Output of a DFT surrogate (not first-principles results):

NiMoN2 (Amm2) by ML-r2SCAN → bulk modulus 276 GPa